Learned estimates of DFT results for known or invented materials (not simulated directly).

Calculations on BaY9ZrSi3Se9 (space group C2/c) with ML-DFT-r2SCAN yield a smallest intraband plasma frequency of 1.41 eV.

Calculations on La2Co3IrGa4 (space group P-4m2) with ML-DFT-r2SCAN yield a smallest intraband plasma frequency of 1.66 eV.

With ML-DFT-r2SCAN, we obtain for La7Rh20Re14 (space group Fmmm) a smallest intraband plasma frequency of 2.11 eV.

With ML-DFT-r2SCAN, we obtain for BaV2Sb2 (space group P2_1/m) a smallest intraband plasma frequency of 0.66 eV.

With ML-DFT-r2SCAN, we obtain for Sr4Ca2Al6GaAg3 (space group P6_3/mmc) a smallest intraband plasma frequency of 2.10 eV.

With ML-DFT-r2SCAN, we obtain for Au2Ge17 (space group R-3m) a smallest intraband plasma frequency of 1.41 eV.

Calculations on ThIr3B2 (space group P6/mmm) with ML-DFT-r2SCAN yield a smallest intraband plasma frequency of 3.19 eV.

With ML-DFT-r2SCAN, we obtain for Ba6Ti2NiGe32Rh13 (space group Amm2) a smallest intraband plasma frequency of 1.27 eV.

With ML-DFT-r2SCAN, we obtain for Ga2Au2Ir2ZnAl (space group P-4m2) a smallest intraband plasma frequency of 5.51 eV.

Calculations on RhInGa2 (space group Cmme) with ML-DFT-r2SCAN yield a smallest intraband plasma frequency of 3.61 eV.

With ML-DFT-r2SCAN, we obtain for PdHfNbRu2 (space group I-4m2) a smallest intraband plasma frequency of 3.69 eV.

With ML-DFT-r2SCAN, we obtain for MgMoCu (space group Pnma) a smallest intraband plasma frequency of 2.90 eV.

With ML-DFT-r2SCAN, we obtain for K8La2Ga2Sb3 (space group C2/m) a smallest intraband plasma frequency of 0.27 eV.

With ML-DFT-r2SCAN, we obtain for Ti5Ta2W5 (space group C2/m) a smallest intraband plasma frequency of 3.08 eV.

Calculations on MnCrTiO6 (space group P-31c) with ML-r²SCAN+U yield a smallest intraband plasma frequency of 0.65 eV.

Calculations on SrGa (space group R-3m) with ML-r²SCAN+rVV10 yield a smallest intraband plasma frequency of 1.73 eV.

With ML-r²SCAN+rVV10, we obtain for AgGa2SiAs4 (space group I-42m) a smallest intraband plasma frequency of 2.67 eV.

Calculations on Mn2Cu2Ag2Pd5Au (space group Pmmn) with ML-DFT-r2SCAN yield a smallest intraband plasma frequency of 4.47 eV.

With ML-DFT-r2SCAN, we obtain for Y2NGe (space group Pmn2_1) a smallest intraband plasma frequency of 1.28 eV.

Calculations on Ni3Pt2Te (space group P4/nmm) with ML-DFT-r2SCAN yield a smallest intraband plasma frequency of 2.51 eV.

With ML-DFT-r2SCAN, we obtain for Ca9AlGe7Pd16 (space group P3m1) a smallest intraband plasma frequency of 2.09 eV.

With ML-r²SCAN+rVV10, we obtain for Er4BiSb2Se (space group P2/m) a smallest intraband plasma frequency of 3.61 eV.

Calculations on ThMn6Ga5Fe10Ge3 (space group P1) with ML-DFT-r2SCAN yield a smallest intraband plasma frequency of 1.91 eV.

Calculations on Y10Ni13Ge6B18 (space group P-6c2) with ML-DFT-r2SCAN yield a smallest intraband plasma frequency of 1.52 eV.